Machine-learning estimates, not calculations

crystal & functional & remark & result \\
\hline
rhombohedral Ni3S2(10-11)/cubic AlSb(100) interface & estimated r2SCAN+rVV10 & this method failed a lab check: work of separation & work of separation per unit area 1 J m⁻² \\
hexagonal Nb2GaC(10-10)/cubic Pd(100) interface & estimated r2SCAN+rVV10 & - & work of separation per unit area 3.3 J m⁻² \\
PbWO4(001)/Zn(0001) interface & estimated r2SCAN+rVV10 & this method failed a lab check: a work of adhesion's change between two substrates & interface separation energy 0.4 J m⁻² \\
tetragonal BiOCl(001)/trigonal Mg3Sb2(0001) interface & estimated r2SCAN+rVV10 & - & work of separation per unit area 0.5 J m⁻² \\
Nb2C(01−12)/Pd(001) interface & estimated r2SCAN+rVV10 & this method has passed no lab check, and failed one on pairs that react & interface separation energy 4.2 J m⁻² \\
rhombohedral Y2C(0001)/cubic ZrC(100) interface & estimated r2SCAN+rVV10 & - & work of separation per unit area 2.2 J m⁻² \\
cubic HfRu(100)/cubic CuS2(110) interface & estimated r2SCAN+rVV10 & - & work of separation per unit area 5.1 J m⁻² \\
P-3m1 PtSe2(0001) on Pm-3m VRh3(100) & estimated r2SCAN+rVV10 & - & work of separation per unit area 2.3 J m⁻² \\
Pm-3m ScRh3(100) on P-43m Cu3VSe4(100) & estimated r2SCAN+rVV10 & this method failed a lab check: work of separation & work of separation per unit area 2.1 J m⁻² \\
cubic PdCu3(100)/tetragonal Ca4As2O(001) interface & estimated r2SCAN+rVV10 & this method failed a lab check: work of separation & work of separation per unit area 1.6 J m⁻² \\
cubic Cr3Si(100)/cubic CdTe(100) interface & estimated r2SCAN+rVV10 & this method failed a lab check: work of separation & work of separation per unit area 2 J m⁻² \\
Pm-3m HoHg(100) on P4/nmm BaHBr(001) & estimated r2SCAN+rVV10 & this method failed a lab check: work of separation & work of separation per unit area 0.6 J m⁻² \\
hexagonal Os(0001)/hexagonal CoSn(0001) interface & estimated r2SCAN+rVV10 & - & work of separation per unit area 5.5 J m⁻² \\
hexagonal Ti3Se4(10-10)/rhombohedral BaTiF6(01-12) interface & estimated r2SCAN+rVV10 & this method failed a lab check: work of separation & work of separation per unit area 0.9 J m⁻² \\
cubic Nb3Pt(110)/hexagonal ThNi2(10-11) interface & estimated r2SCAN+rVV10 & - & work of separation per unit area 3.8 J m⁻² \\
tetragonal In(110)/tetragonal Nb4N5(001) interface & estimated r2SCAN+rVV10 & - & work of separation per unit area 1 J m⁻² \\